Rough figures, taken from calculations and perturbed at random

* monoclinic HfO2, N_O-N_O complex: approximate HSE06 binding energy evaluated at the conduction band's bottom -0.2 eV
* corundum (Al2O3), C_Al-La_Al pair: approximate HSE06 ε(+2/+1) above the valence band maximum 1.54 eV